Machine-learning estimates, not calculations

| formula | symmetry | case | theory | remark | result |
|---|---|---|---|---|---|
| 4H-SiC | - | single Ga atom replacing Si with a single N atom replacing Si as its nearest neighbour | ML-estimated HSE06 | shallow levels aren't counted | ε(0/-1) above the valence band maximum 2.49 eV |
| m-HfO2 | - | nearest-neighbor pair of substitutional N on the O sublattice and a N_O substitution | ML-estimated HSE06 | shallow levels aren't counted | location of ε(+1/-2) above the valence band edge 2.59 eV |
| InGaZnO4 | P2/m | single Ag atom replacing In in the first coordination shell of one Sr atom in place of a host Ga atom, an ordered alloy | ML-HSE06 | shallow levels aren't counted | location of ε(-1/-2) above the valence band edge 1.23 eV |
| bixbyite In2O3 | - | Ca_In-O_i pair | estimated HSE06 | shallow levels aren't counted | position of the +2/+1 level above the VBM 0.18 eV |
| Hf0.5Zr0.5O2 in hafnia's polar orthorhombic form, with Hf and Zr in alternate (001) planes | - | O at an interstitial site adjacent to substitutional As on the O site | estimated HSE06 | shallow levels aren't counted | transition level above valence band (-1/-3) 3.18 eV |
| baddeleyite (ZrO2) | - | V_Zr defect and an extra Ni atom between lattice sites on neighbouring sites | surrogate HSE06 | shallow levels aren't counted | transition level above valence band (0/-1) 1.72 eV |
| ZrSiO4 | I41/amd | nearest-neighbor pair of Mo substituting for Si and In on the Zr site | ML-predicted HSE06 | shallow levels aren't counted | position of the -1/-2 level above the VBM 5.88 eV |
| orthorhombic Si2N2O | - | C_N-Zr_Si complex | ML-predicted HSE06 | shallow levels aren't counted | -1/-2 level, VBM-referenced 6.55 eV |
| 2H-AlN | - | Fe_Al-Re_Al pair | surrogate HSE06 | shallow levels aren't counted | ε(+2/+1) − E_V 1.83 eV |
| rhombohedral LaAlO3 | - | complex of a Na atom occupying a La site and interstitial F | ML-predicted HSE06 | shallow levels aren't counted | -1/-2 thermodynamic level (from VBM) 1.34 eV |
| α-quartz SiO2 | P3221 | complex of one Se atom in place of a host O atom and one N atom in an interstitial position at nearest-neighbour separation | estimated HSE06 | shallow levels aren't counted | thermodynamic charge transition level (0/-1) from the valence band 4.25 eV |
| cuprite Cu2O | - | nearest-neighbor pair of strontium at a copper site and substitutional copper on the oxygen sublattice | ML-HSE06 | shallow levels aren't counted | transition level above valence band (+3/+2) 0.25 eV |